Crystal; Symmetry; Method; Electron band mass [m_0]
monoclinic K2Cu2PaSe4; C2/m; ML-r2SCAN+rVV10; 4.4
monoclinic Ba2N2S; C2/c; ML-r2SCAN+rVV10; 1.01
tetragonal GaCuAgCO5; I-42d; ML-r²SCAN; 8.0
triclinic Ca3YRhO6; P-1; ML-r²SCAN; 4.6
orthorhombic Cs2TlV5Te2S11; Cmc21; ML-r²SCAN; 8.0
triclinic BaLi4MgGa8GeN12; P-1; ML-HSE06 with spin-orbit coupling where it matters, over all directions; 0.276
monoclinic SnGe2As3; C2/m; ML-r²SCAN; 0.209
orthorhombic Ca2BiTmSe5; Cmc21; ML-r2SCAN+rVV10; 0.49